{"formula": "tetragonal AlInP2(100) [zincblende (110)] with a tetragonal CdZnTe2(100) [zincblende (110)] overlayer, fit 3", "xc": "ML-r²SCAN+rVV10", "interfacial dipole energy [eV]": -0.26}
{"formula": "I-42d CaGeN2(001) on P-421m AgYTe2(001)", "xc": "ML-r²SCAN+rVV10", "interfacial dipole energy [eV]": -1.02}
{"formula": "grossite CaAl4O7(11-1) with a tetragonal InGaP2(112) [zincblende (110)] overlayer", "xc": "ML-r²SCAN+rVV10", "interfacial dipole energy [eV]": 0.50}
{"formula": "hexagonal InN(11-20) with a rhombohedral Ga3PO7(11-20) overlayer", "xc": "ML-r²SCAN+rVV10", "interfacial dipole energy [eV]": 1.04}
{"formula": "tetragonal LaOF(001) with a cubic CdF2(111) overlayer", "xc": "ML-r²SCAN+rVV10", "interfacial dipole energy [eV]": -0.49}
{"formula": "tetragonal InGaAs2(100) [zincblende (110)] with a trigonal BeF2(10-10) overlayer, fit 3", "xc": "ML-r²SCAN+rVV10", "interfacial dipole energy [eV]": 1.03}
{"formula": "F-43m GaP(110) on P4mm BaTiO3(100)", "xc": "ML-r²SCAN+rVV10", "interfacial dipole energy [eV]": 0.48}
{"formula": "tetragonal CaMoO4(112) with a tetragonal CuInSe2(101) overlayer", "xc": "ML-r²SCAN+rVV10", "interfacial dipole energy [eV]": 0.49}
{"formula": "cubic MgSe(100) with a tetragonal BaWO4(001) overlayer", "xc": "ML-r²SCAN+rVV10", "interfacial dipole energy [eV]": -0.92}
{"formula": "rhombohedral NaTlO2(10-14) with a hexagonal HfSi2(10-12) overlayer", "xc": "ML-r²SCAN+rVV10", "interfacial dipole energy [eV]": 0.41}
{"formula": "loellingite FeAs2(101) with a fcc Pt(111) overlayer", "xc": "ML-r²SCAN+rVV10", "interfacial dipole energy [eV]": 1.05}
{"formula": "I-42d ZnSiAs2(110) on P63/mmc BN(0001)", "xc": "ML-r²SCAN+rVV10", "interfacial dipole energy [eV]": 0.18}
{"formula": "cubic ZnAl2O4(100) with a cubic NiMnSb(100) overlayer, fit 3", "xc": "ML-r²SCAN+rVV10", "interfacial dipole energy [eV]": -1.96}
{"formula": "F-43m GaAs(110) on F-43m SiC(110)", "xc": "ML-r²SCAN+rVV10", "interfacial dipole energy [eV]": -0.42}
{"formula": "R-3c Zr3O(0001) on Pm-3m RbCaF3(100)", "xc": "ML-r²SCAN+rVV10", "interfacial dipole energy [eV]": 3.36}
{"formula": "monoclinic BaTi2O5(10-1) with a fcc Th(100) overlayer", "xc": "ML-r²SCAN+rVV10", "interfacial dipole energy [eV]": -0.33}
{"formula": "chalcopyrite AgGaTe2(110) with a SiO2(001) (I-42d) overlayer", "xc": "ML-r²SCAN+rVV10", "interfacial dipole energy [eV]": 2.23}
{"formula": "tetragonal Ba2CaWO6(001) with a monoclinic CoGe(001) overlayer, fit 2", "xc": "ML-r²SCAN+rVV10", "interfacial dipole energy [eV]": 1.57}
{"formula": "cubic BeS(100) with a tetragonal Ta2Se(001) overlayer", "xc": "ML-r²SCAN+rVV10", "interfacial dipole energy [eV]": -0.83}
{"formula": "tetragonal LaOF(101) with a bcc V(110) overlayer", "xc": "ML-r²SCAN+rVV10", "interfacial dipole energy [eV]": 2.42}
{"formula": "tetragonal InGaSb2(100) [zincblende (110)] with an orthorhombic MgTe2O5(110) overlayer", "xc": "ML-r²SCAN+rVV10", "interfacial dipole energy [eV]": -0.07}
{"formula": "rhombohedral NaBiO3(0001) with a cubic TiRu(111) overlayer", "xc": "ML-r²SCAN+rVV10", "interfacial dipole energy [eV]": 0.21}
{"formula": "rhombohedral InSe(0001) with a monoclinic MoO2(100) overlayer, fit 2", "xc": "ML-r²SCAN+rVV10", "interfacial dipole energy [eV]": -0.08}
{"formula": "Fm-3m NaBr(100) on P-3m1 Pr2O3(0001)", "xc": "ML-r²SCAN+rVV10", "interfacial dipole energy [eV]": -0.22}
{"formula": "rhombohedral Sb2Te2Se(0001) with a cubic SrN2O6(100) overlayer", "xc": "ML-r²SCAN+rVV10", "interfacial dipole energy [eV]": 0.15}
{"formula": "hexagonal GaS(0001) with an InSe(0001) (P63/mmc) overlayer", "xc": "ML-r²SCAN+rVV10", "interfacial dipole energy [eV]": 0.05}
{"formula": "orthorhombic Ta3N5(110) with a hexagonal Cr2AlC(0001) overlayer, fit 2", "xc": "ML-r²SCAN+rVV10", "interfacial dipole energy [eV]": 0.50}
{"formula": "cubic PbS(100) with a cubic MgSe2(100) overlayer", "xc": "ML-r²SCAN+rVV10", "interfacial dipole energy [eV]": 0.36}
{"formula": "rhombohedral SmSI(0001) with a tetragonal WB(001) overlayer", "xc": "ML-r²SCAN+rVV10", "interfacial dipole energy [eV]": 0.62}
{"formula": "Cmc21 ZrGeTe4(010) on F-43m InSb(111)A", "xc": "ML-r²SCAN+rVV10", "interfacial dipole energy [eV]": 0.24}
{"formula": "rhombohedral Al2O3(11-23) with a 1T-PtTe2(0001) overlayer", "xc": "ML-r²SCAN+rVV10", "interfacial dipole energy [eV]": -0.29}
{"formula": "tetragonal Zn3P2(100) with a D0a TaNi3(001) overlayer", "xc": "ML-r²SCAN+rVV10", "interfacial dipole energy [eV]": 0.15}